Ba₃In₂O₆ (001) (I4/mmm)/ruthenium diboride (001) (Pmmn) stack by ML-r²SCAN+rVV10 (remark: this method failed a lab check) => work of separation 1.78 J/m²
P42/nmc ZrO2(001) on C2/c SrAl4O7(100) by ML-r²SCAN+rVV10 (remark: this method failed a lab check) => work of separation 1.21 J/m²
PtTe (0001) (R3̄m)/Co₂FeAl (110) (Fm3̄m) stack by ML-r²SCAN+rVV10 (remark: this method failed a lab check) => work of separation 1.74 J/m²
tungsten mononitride (101̄0) (P6̄m2)/HZO (001) (P1̄) [baddeleyite (001)] stack by ML-r²SCAN+rVV10 (remark: this method failed a lab check) => work of separation 1.85 J/m²
dicobalt silicide (100) (Pnma)/SrCaGe (100) (Pnma) stack by ML-r²SCAN+rVV10 (remark: this method failed a lab check) => work of separation 2.42 J/m²
calcium metaantimonate (112̄0) (P3̄1m)/dicalcium stannide (100) (Pnma) stack by ML-r²SCAN+rVV10 (remark: this method failed a lab check) => work of separation 2.76 J/m²
tungsten (111) (Im3̄m)/aluminum nitride (112̄0) (P6₃mc) stack by ML-r²SCAN+rVV10 (remark: this method failed a lab check) => work of separation 2.68 J/m²
I41md NbP(101) on P63/mcm Zr5Si3(10-10) by ML-r²SCAN+rVV10 (remark: this method failed a lab check) => work of separation 4.02 J/m²
silicon (100) (Fd3̄m)/Zr₅Al₃C (101̄0) (P6₃/mcm) stack by ML-r²SCAN+rVV10 (remark: this method failed a lab check) => work of separation 2.90 J/m²
Fm-3m BaTe(100) on Pmc21 AlInN2(100) [wurtzite (11-20)] by ML-r²SCAN+rVV10 (remark: this method failed a lab check) => work of separation 0.79 J/m²
iron diselenide (010) (Pnnm)/Ca₃SnO (100) (Pm3̄m) stack by ML-r²SCAN+rVV10 (remark: this method failed a lab check) => work of separation 1.43 J/m²
lithium (100) (Im3̄m)/silver (100) (Fm3̄m) stack by ML-r²SCAN+rVV10 (remark: this method failed a lab check) => work of separation 1.68 J/m²